crystal  symmetry  theory  absorption cross section per particle volume (C_abs/V) for a small sphere immersed in water, 700 to 1350 nm [μm²/μm³]
La2CuGa3  R-3m  ML-r²SCAN  4.3
CaMg6InCu14  I-4  ML-r²SCAN  2.2
Cd2GaCu2Au3  P-3m1  ML-r²SCAN  2.6
LaOsPt  Pnma  ML-r²SCAN  4.1
ScZrC2  R-3m  ML-r²SCAN  9
Ag3Ti3Se8  R-3m  ML-r²SCAN  7.0
Ti3FeCu2Al3  P-62m  ML-r²SCAN  4.3
SrPd2Al8  C2/m  ML-r²SCAN  4.2